Estimates, from a fitted model

# ML-estimated indentation hardness [gigapascals]; ML-estimated enthalpy of formation [eV/atom]
NPTi3 10.5 -1.44
Cs2Ca3O4 3.12 -2.58
SrIn2SiSe6 3.08 -0.99
BaGe4 2.34 -0.35
NbTbCuS3 (Pnma) 3.82 -1.46
VCoCuPt 3.78 -0.21
Sr2EuNbO6 7.5 -3.35
S17Pd3Sn6 2.36 -0.47